Predictions of a model fitted to DFT (not first-principles results)

* NaSbO₃/AgTa₀.₂₅Nb₀.₇₅O₃ interface, (001) orientation, at the in-plane lattice constant of BiScO₃: an ML model of a dielectric-dependent hybrid + spin-orbit coupling (remark: this method failed a lab check) electron barrier from the first layer into the second 0.79 eV
* LaAl₀.₇₅Sc₀.₂₅O₃/Ba₀.₅Sr₀.₅ZrO₃ interface, (001) orientation, at the in-plane lattice constant of LaGaO₃: an ML model of a dielectric-dependent hybrid + spin-orbit coupling (remark: this method failed a lab check) electron barrier from the first layer into the second -0.95 eV
* SrSnO₃/PbHfO₃ interface, (001) orientation, at the in-plane lattice constant of KNbO₃: an ML model of a dielectric-dependent hybrid + spin-orbit coupling (remark: this method failed a lab check) electron barrier from the first layer into the second -0.04 eV
* β-(Al₀.₇₅In₀.₂₅)₂O₃/β-AlGaO₃ interface, (001) orientation, at the in-plane lattice constant of β-AlIn₀.₂₅Ga₀.₇₅O₃: an ML model of a dielectric-dependent hybrid + spin-orbit coupling (remark: this method failed a lab check) electron barrier from the first layer into the second 0.12 eV
* PbGeO₃/Ba₀.₅Pb₀.₅Zr₀.₅Sn₀.₅O₃ interface, (001) orientation, at the in-plane lattice constant of Sr₀.₅Pb₀.₅HfO₃: an ML model of a dielectric-dependent hybrid + spin-orbit coupling (remark: this method failed a lab check) electron barrier from the first layer into the second 3.07 eV
* β-Ga₂O₃/β-Al₁.₂₅In₀.₅Ga₀.₂₅O₃ interface, (001) orientation, at the in-plane lattice constant of β-Al₀.₇₅Ga₁.₂₅O₃: an ML model of a dielectric-dependent hybrid + spin-orbit coupling (remark: this method failed a lab check) electron barrier from the first layer into the second 0.38 eV
* BaHf0.75Ti0.25O3/PbSnO3 on PbSnO3(001): an ML model of a dielectric-dependent hybrid + spin-orbit coupling (remark: this method failed a lab check) electron barrier from the first layer into the second -0.72 eV
* PbHfO₃/Sr₀.₅Pb₀.₅SnO₃ interface, (001) orientation, at the in-plane lattice constant of KNbO₃: an ML model of a dielectric-dependent hybrid + spin-orbit coupling (remark: this method failed a lab check) electron barrier from the first layer into the second 0.10 eV
* KNbO₃/K₀.₅Na₀.₅SbO₃ interface, (001) orientation, at the in-plane lattice constant of PbSnO₃: an ML model of a dielectric-dependent hybrid + spin-orbit coupling (remark: this method failed a lab check) electron barrier from the first layer into the second -1.38 eV
* LaScO₃/SrHfO₃ interface, (001) orientation, at the in-plane lattice constant of PbHf₀.₇₅Ti₀.₂₅O₃: an ML model of a dielectric-dependent hybrid + spin-orbit coupling (remark: this method failed a lab check) electron barrier from the first layer into the second -0.29 eV
* La0.5Bi0.5ScO3/PbTiO3 on BaGeO3(001): an ML model of a dielectric-dependent hybrid + spin-orbit coupling (remark: this method failed a lab check) electron barrier from the first layer into the second -1.21 eV
* La₀.₅Bi₀.₅ScO₃/LaGaO₃ interface, (001) orientation, at the in-plane lattice constant of Ba₀.₅Pb₀.₅TiO₃: an ML model of a dielectric-dependent hybrid + spin-orbit coupling (remark: this method failed a lab check) electron barrier from the first layer into the second 0.85 eV
* YScO3/YLuO3 on KTaO3(001): an ML model of a dielectric-dependent hybrid + spin-orbit coupling (remark: this method failed a lab check) electron barrier from the first layer into the second 0.04 eV
* Sr₀.₅Pb₀.₅Hf₀.₅Ge₀.₅O₃/AgSbO₃ interface, (001) orientation, at the in-plane lattice constant of SrTiO₃: an ML model of a dielectric-dependent hybrid + spin-orbit coupling (remark: this method failed a lab check) electron barrier from the first layer into the second -3.38 eV
* SrSnO₃/SrTiO₃ interface, (001) orientation, at the in-plane lattice constant of SrZr₀.₂₅Sn₀.₇₅O₃: an ML model of a dielectric-dependent hybrid + spin-orbit coupling (remark: this method failed a lab check) electron barrier from the first layer into the second 0.02 eV
* LaAlO₃/K₀.₅Ag₀.₅TaO₃ interface, (001) orientation, at the in-plane lattice constant of PbTiO₃: an ML model of a dielectric-dependent hybrid + spin-orbit coupling (remark: this method failed a lab check) electron barrier from the first layer into the second -1.65 eV
* Y₀.₅Bi₀.₅ScO₃/KTa₀.₅Nb₀.₅O₃ interface, (001) orientation, at the in-plane lattice constant of YAl₀.₂₅Lu₀.₇₅O₃: an ML model of a dielectric-dependent hybrid + spin-orbit coupling (remark: this method failed a lab check) electron barrier from the first layer into the second -1.74 eV
* La₀.₅Y₀.₅Al₀.₅In₀.₅O₃/K₀.₅Ag₀.₅NbO₃ interface, (001) orientation, at the in-plane lattice constant of LaAlO₃: an ML model of a dielectric-dependent hybrid + spin-orbit coupling (remark: this method failed a lab check) electron barrier from the first layer into the second -3.23 eV
* PbZr₀.₂₅Ti₀.₇₅O₃/Sr₀.₅Pb₀.₅Hf₀.₅Ge₀.₅O₃ interface, (001) orientation, at the in-plane lattice constant of AgTaO₃: an ML model of a dielectric-dependent hybrid + spin-orbit coupling (remark: this method failed a lab check) electron barrier from the first layer into the second 1.61 eV
* Sr₀.₅Ca₀.₅SnO₃/BaTiO₃ interface, (001) orientation, at the in-plane lattice constant of SrTiO₃: an ML model of a dielectric-dependent hybrid + spin-orbit coupling (remark: this method failed a lab check) electron barrier from the first layer into the second -0.69 eV
* YInO₃/CaSnO₃ interface, (001) orientation, at the in-plane lattice constant of PbTiO₃: an ML model of a dielectric-dependent hybrid + spin-orbit coupling (remark: this method failed a lab check) electron barrier from the first layer into the second -0.92 eV
* β-(Al₀.₆₂₅Ga₀.₃₇₅)₂O₃/β-Al₀.₅In₀.₂₅Ga₁.₂₅O₃ interface, (010) orientation, at the in-plane lattice constant of β-In₀.₂₅Ga₁.₇₅O₃: an ML model of a dielectric-dependent hybrid + spin-orbit coupling (remark: this method failed a lab check) electron barrier from the first layer into the second -0.98 eV
* Sr₀.₅Pb₀.₅SnO₃/Ba₀.₅Sr₀.₅HfO₃ interface, (001) orientation, at the in-plane lattice constant of SrHf₀.₅Ge₀.₅O₃: an ML model of a dielectric-dependent hybrid + spin-orbit coupling (remark: this method failed a lab check) electron barrier from the first layer into the second 1.74 eV
* BiGaO₃/NaTa₀.₂₅Nb₀.₇₅O₃ interface, (001) orientation, at the in-plane lattice constant of KTaO₃: an ML model of a dielectric-dependent hybrid + spin-orbit coupling (remark: this method failed a lab check) electron barrier from the first layer into the second -0.47 eV
* β-AlIn₀.₅Ga₀.₅O₃/β-(In₀.₁₂₅Ga₀.₈₇₅)₂O₃ interface, (−201) orientation, at the in-plane lattice constant of β-Ga₂O₃: an ML model of a dielectric-dependent hybrid + spin-orbit coupling (remark: this method failed a lab check) electron barrier from the first layer into the second -0.33 eV
* CaSnO₃/Ba₀.₅Ca₀.₅SnO₃ interface, (001) orientation, at the in-plane lattice constant of LaAl₀.₅Ga₀.₅O₃: an ML model of a dielectric-dependent hybrid + spin-orbit coupling (remark: this method failed a lab check) electron barrier from the first layer into the second -0.74 eV
* SrSnO₃/AgTaO₃ interface, (001) orientation, at the in-plane lattice constant of KNb₀.₅Sb₀.₅O₃: an ML model of a dielectric-dependent hybrid + spin-orbit coupling (remark: this method failed a lab check) electron barrier from the first layer into the second -0.12 eV
* SrZrO3/Ba0.5Ca0.5HfO3 on NdGaO3(001): an ML model of a dielectric-dependent hybrid + spin-orbit coupling (remark: this method failed a lab check) electron barrier from the first layer into the second 0.11 eV
* Sr₀.₅Ca₀.₅SnO₃/BaSn₀.₅Ge₀.₅O₃ interface, (001) orientation, at the in-plane lattice constant of Ba₀.₅Pb₀.₅HfO₃: an ML model of a dielectric-dependent hybrid + spin-orbit coupling (remark: this method failed a lab check) electron barrier from the first layer into the second -1.95 eV
* LaInO₃/CaTiO₃ interface, (001) orientation, at the in-plane lattice constant of BaTiO₃: an ML model of a dielectric-dependent hybrid + spin-orbit coupling (remark: this method failed a lab check) electron barrier from the first layer into the second -1.39 eV
* Sr₀.₅Ca₀.₅TiO₃/PbTi₀.₂₅Ge₀.₇₅O₃ interface, (001) orientation, at the in-plane lattice constant of SrHf₀.₂₅Ti₀.₇₅O₃: an ML model of a dielectric-dependent hybrid + spin-orbit coupling (remark: this method failed a lab check) electron barrier from the first layer into the second -0.17 eV
* β-(Al₀.₃₇₅Ga₀.₆₂₅)₂O₃/β-(Al₀.₇₅In₀.₂₅)₂O₃ interface, (001) orientation, at the in-plane lattice constant of β-Ga₂O₃: an ML model of a dielectric-dependent hybrid + spin-orbit coupling (remark: this method failed a lab check) electron barrier from the first layer into the second 0.18 eV